| compound | space group | method | m_pol (holes) [m_0] |
|---|---|---|---|
| MgGeAsP | Cc | ML-r2SCAN meta-GGA | 0.270 |
| Ag2MgGeO4 | Pmn2_1 | ML-r2SCAN meta-GGA | 6.5 |
| Sr2S3 | I4_1md | ML-r2SCAN+rVV10 and r2SCAN | 2.90 |
| Tl6InGaSe6O6 | R3m | ML-r2SCAN+rVV10 and r2SCAN | 1.99 |
| silver metatitanate | P2_1/c | ML-r2SCAN meta-GGA | 4.8 |
| Sc2FePtSn2 | I-42d | ML-r2SCAN meta-GGA | 1.88 |
| RbTm2Hf2TlSe8 | P-1 | ML-r2SCAN meta-GGA | 1.15 |
| Ag2MgGeSe4 | I-42m | ML-r2SCAN meta-GGA | 0.83 |
| CaTm2O4 | Cmcm | ML-r2SCAN meta-GGA | 5.7 |
| In4SnO7 | C2/m | ML-r2SCAN meta-GGA | 4.4 |
| Rb7B22Te21AsSe16 | Fmmm | ML-r2SCAN meta-GGA | 1.45 |
| Dy(OK)3 | P63/m | ML-r2SCAN meta-GGA | 18.0 |
| ordered Mg0.75Hg0.25S | P-43m | ML-r2SCAN+rVV10 and r2SCAN | 2.44 |
| MgNiTi3O8 | R-3m | ML-r2SCAN meta-GGA | 8.1 |
| NaTmS2 | R-3m | ML-r2SCAN+rVV10 and r2SCAN | 1.46 |
| Cd5Te3Pb2S4 | Fd-3m | ML-r2SCAN meta-GGA | 0.81 |